Learned estimates of DFT results for real and hypothetical materials (not simulated directly)

[ML-DFT (r2SCAN)] SrMg3S2O10 (space group No. 14): effective mass of holes = 12.7 mₑ
[ML-r2SCAN+rVV10, without spin-orbit coupling, averaged at 300 K, over all directions] NaPrO2 (space group No. 14): average hole effective mass = 2.08 mₑ
[ML-r2SCAN+rVV10] C11H9N3O (space group No. 2): effective mass of holes = 7.2 mₑ
[ML-DFT (r2SCAN)] CaPt(AsO4)2 (space group C2/m): effective mass of holes = 2.85 mₑ
[ML-DFT (r2SCAN)] Na2TiSi6Se15 (space group No. 123): effective mass of holes = 2.30 mₑ
[ML-r2SCAN+rVV10] La5PdO8 (space group No. 82): effective mass of holes = 6.8 mₑ
[ML-r2SCAN+rVV10] La2AuAlTe5 (space group Cmc21): effective mass of holes = 0.58 mₑ
[ML-r2SCAN+U] PbMg7Ni16O32 (space group C2): effective mass of holes = 5.0 mₑ